Estimates from a network trained on simulations for known or invented materials

Crystal  Theory  Remark  Rigid work of separation [J/m^2]
ZrO₂–Cd₃Rh interface  ML-r2SCAN  a learned potential made the glass  0.6